According to ML-RPBE, PbSr<sub>3</sub>S<sub>4</sub>(100) surface (Pm-3m, no. 221) has a hydrogen adsorption energy calculated with the RPBE functional of 1.34 eV.

At the ML model of the study of adsorption in HSE06 (starting from r2SCAN's structures) level, the (10-10) surface of Sc3Ge (P63/mmc) shows a HSE06 adsorption energy of NH<sub>3</sub> of -1.16 eV.

At the ML-RPBE level, Bi<sub>2</sub>AuBa(111) surface (Cmcm, no. 63) shows an oxygen adsorption energy calculated with the RPBE functional of 0.36 eV.

At the ML-RPBE level, Ga<sub>2</sub>Mg(010) surface (Cmcm, no. 63) shows a hydrogen adsorption energy calculated with the RPBE functional of 0.21 eV.

At the ML-RPBE level, AlB2-type YSi<sub>2</sub>(21-30) surface shows a RPBE adsorption energy of CH<sub>3</sub> of 0.83 eV.

At the ML model of the study of adsorption in HSE06 (starting from r2SCAN's structures) level, Al<sub>2</sub>SiTe(101) surface (I-42d, no. 122) shows a hybrid-DFT (HSE06) adsorption energy for *O of -1.21 eV.

At the ML-RPBE level, the (001) surface of Y6Ag5In (Cmmm) shows a RPBE adsorption energy of OH of -2.15 eV.

At the ML model of the study of adsorption in HSE06+D4 (starting from r2SCAN's structures) level, Ta<sub>2</sub>Al(110) surface (Immm, no. 71) shows an E<sub>ads</sub> of OH (HSE06+D4) of -1.83 eV.

At the ML-RPBE level, Bi<sub>2</sub>La(105) surface (I4/mmm, no. 139) shows a nitrogen adsorption energy calculated with the RPBE functional of 0.29 eV.

At the ML-RPBE level, Co<sub>7</sub>Li<sub>2</sub>SrO<sub>16</sub>(210) surface (Pna2<sub>1</sub>, no. 33) shows a hydrogen adsorption energy calculated with the RPBE functional of -1.99 eV.

At the ML-RPBE level, CuRhMn<sub>2</sub>(122) surface (Pmm2, no. 25) shows a hydrogen adsorption energy calculated with the RPBE functional of -0.46 eV.

At the ML-RPBE level, La<sub>5</sub>Mg<sub>3</sub>Sc<sub>2</sub>Si<sub>10</sub>Rh<sub>8</sub>(012) surface (P2<sub>1</sub>/m, no. 11) shows a sulfur adsorption energy calculated with the RPBE functional of -2.19 eV.

At the ML-r2SCAN level, Cd<sub>2</sub>CaSe<sub>3</sub>(100) surface (Cc, no. 9) shows a r2SCAN-calculated hydrogen adsorption energy ΔE_H of 1.35 eV.

At the ML model of the study of adsorption in HSE06 (starting from r2SCAN's structures) level, GeO<sub>2</sub>(211) surface (P4<sub>2</sub>/mnm, no. 136) shows a HSE06 adsorption energy of OH of 1.80 eV.

According to an ML model of the study of adsorption in HSE06+D4 (starting from r2SCAN+rVV10's structures), SeO<sub>2</sub>(103) surface (P4/mmm, no. 123) has a HSE06-D4 E<sub>ad</sub> of S of 1.02 eV.

At the ML model of the study of adsorption in HSE06+D4 (starting from r2SCAN's structures) level, Tb<sub>4</sub>P<sub>3</sub>(11-26) surface (R-3m, no. 166) shows an E<sub>ads</sub> of NH<sub>3</sub> (HSE06+D4) of -1.35 eV.

At the ML-BEEF-vdW, on RPBE's structures level, Ba<sub>3</sub>Zn<sub>3</sub>Ge<sub>3</sub>RuO<sub>14</sub>(010) surface (Cc, no. 9) shows a ΔE<sub>ads</sub> of F* (DFT, BEEF-vdW) of -0.82 eV.

At the ML model of the study of adsorption in HSE06+D4 (starting from r2SCAN's structures) level, the (100) surface of CaGdHf4N6 (Amm2) shows a HSE06-D4 E<sub>ad</sub> of S of -2.25 eV.

At the ML-RPBE level, the (114) surface of Ce3Au4Si4 (Immm) shows a hydrogen adsorption energy calculated with the RPBE functional of -0.28 eV.

According to ML-BEEF-vdW, on RPBE's structures, Ag<sub>3</sub>YLa<sub>2</sub>(0001) surface (R-3m, no. 166) has a ΔE<sub>ads</sub> of H* (DFT, BEEF-vdW) of -0.55 eV.

At the ML model of the study of adsorption in HSE06 (starting from r2SCAN's structures) level, the (001) surface of Ba3In6AgP3Ir8 (P-4) shows a hybrid-DFT (HSE06) adsorption energy for *H of -0.58 eV.

According to an ML model of the study of adsorption in HSE06+D4 (starting from r2SCAN's structures), GaZrPt<sub>2</sub>(110) surface (Fm-3m, no. 225) has a HSE06-D4 E<sub>ad</sub> of N of -1.15 eV.

According to ML-RPBE, the (101) surface of AgNi5Pb2 (I4/mmm) has a RPBE adsorption energy of OH of 0.17 eV.

According to ML-RPBE, In<sub>2</sub>SiS(110) surface (I-42d, no. 122) has a RPBE adsorption energy of CH<sub>3</sub> of 0.64 eV.

According to an ML model of the study of adsorption in HSE06+D4 (starting from r2SCAN's structures), Nb<sub>4</sub>TaC<sub>4</sub>(101) surface (C2/m, no. 12) has a HSE06-D4 E<sub>ad</sub> of O of -1.96 eV.

At the ML model of the study of adsorption in HSE06+D4 (starting from r2SCAN's structures) level, Ga<sub>26</sub>ReAs<sub>27</sub>(210) surface (F-43m, no. 216) shows a HSE06-D4 E<sub>ad</sub> of H of -0.53 eV.

At the ML-RPBE level, BeCu<sub>3</sub>(211) surface (P4/mmm, no. 123) shows a hydrogen adsorption energy calculated with the RPBE functional of -0.18 eV.

At the ML-r2SCAN level, the (11-23) surface of Sn3WN6 (R3) shows a r2SCAN-calculated chlorine adsorption energy ΔE_Cl of -0.85 eV.

At the ML model of the study of adsorption in HSE06 (starting from r2SCAN's structures) level, PtSb(101) surface (Pnma, no. 62) shows a hybrid-DFT (HSE06) adsorption energy for *H of -0.15 eV.

According to ML-r2SCAN, the (001) surface of Zn7Ag (Pmmm) has a r2SCAN-calculated sulfur adsorption energy ΔE_S of -0.94 eV.

At the ML model of the study of adsorption in HSE06 (starting from r2SCAN's structures) level, TcLa<sub>2</sub>O<sub>5</sub>(211) surface (I4/m, no. 87) shows a hybrid-DFT (HSE06) adsorption energy for *H of -0.83 eV.

At the ML-r2SCAN level, the (111) surface of CoIr3 (Pm-3m) shows a r²SCAN adsorption energy of CH<sub>3</sub> of 0.42 eV.